To the reader: each result here is what a machine-learned model estimates the named functional would give, not a calculation or measurement. Some random noise has been added.

Using surrogate HSE06, we find that the pairwise binding energy for a defect pair in SiGe (F-43m) with the Nb_Si substitutional defect next to La on the Ge sublattice (remark: all defects neutral) is about 3.2 eV.
If surrogate HSE06 is used for the Sn_Ge substitutional defect paired with Nb substituting for Ge at nearest-neighbour distance in SiGe, ordered as zinc blende (the real alloy is random) (remark: all defects neutral), the resulting defect-pair binding energy is 0.50 eV.
Based on surrogate HSE06, the binding energy of the added interstitial for the defect in Si made by adding interstitial Cr to the Be4V cluster (remark: all defects neutral) is estimated at about 2.25 eV.
At the surrogate HSE06 level, the neutral-pair binding energy (positive when the pair is more stable than its separate neutral parts) for Bi substituting for Si in the first coordination shell of Sr on the Si sublattice in SiGe (F-43m) is about 1.3 eV.
Modelling the first-neighbour pair formed by P substituting for Si and Cd at a site normally held by Ge in SiGe (F-43m) with surrogate HSE06, one finds that the defect-pair binding energy (all species neutral, positive for attraction) is 1.92 eV.
Note on the B-on-Ge substitution with Bi substituting for Si as its nearest neighbour in SiGe (F-43m): pairing energy (isolated neutral defects minus neutral pair, positive if bound) with surrogate HSE06 is 1.4 eV.
For a defect pair in SiGe (F-43m) with Bi substituting for Ge next to S on the Ge sublattice, we find the surrogate HSE06 binding energy (cost of moving the two defects far apart, all species neutral) to be 0.2 eV.
For one Al atom in an interstitial position and Ge at a site normally held by Si in adjacent positions in the silicon lattice, we find the surrogate HSE06 pairing energy (isolated neutral defects minus neutral pair, positive if bound) to be 0.24 eV.
Based on surrogate HSE06, the neutral binding energy (referenced to the two isolated neutral defects, positive if pairing is favoured) for the Zr-on-Si substitution next to Se on the Ge sublattice in SiGe, ordered as zinc blende (the real alloy is random) is estimated at 1.38 eV.
Property: pair binding energy; system: the nearest-neighbour configuration of an extra O atom between lattice sites and a single Sc atom replacing Ge in SiGe (remark: all defects neutral); surrogate HSE06 value: 1.6 eV.
Our surrogate HSE06 estimate of the complex binding energy (sum of the two neutral formation energies minus that of the neutral pair) for Au substituting for Ge and the V_Si defect in adjacent positions in the SiGe (F-43m) lattice is about 1.3 eV.
The surrogate HSE06 value of the neutral-pair binding energy for the nearest-neighbour pair of substitutional Sr on the Si site and La occupying one Si site in Si (Fd-3m) is 1.9 eV.
Based on surrogate HSE06, the neutral binding energy (referenced to the two isolated neutral defects, positive if pairing is favoured) for Bi substituting for Ge as a nearest neighbour of an interstitial Nb atom in Ge is estimated at about 0.3 eV.
Here the trap binding energy (last interstitial only, all species neutral, positive if trapped) for the C interstitial trapped by the dopant-decorated vacancy B2V in silicon is given by surrogate HSE06 as about 4.7 eV.
The pair binding energy for the nearest-neighbour configuration of an extra Cl atom between lattice sites and the Ru-on-Si substitution in Si (remark: all defects neutral), according to surrogate HSE06, is 0.3 eV.
When a complex of one vacancy and two Be and one Sn on adjoining lattice sites in Ge is treated with surrogate HSE06, the total association energy (energy released when the vacancy and all dopants come together, all species neutral) is about 1.8 eV.
In this work, the neutral-pair binding energy for the nearest-neighbour configuration of a substitutional O atom and Au at a site normally held by Ge in Ge at the surrogate HSE06 level is 1.29 eV.
The value we adopt for the surrogate HSE06 total binding energy (energy released on assembling the neutral cluster from isolated neutral defects) of the Bi2Sb2V cluster in silicon is 6.5 eV.
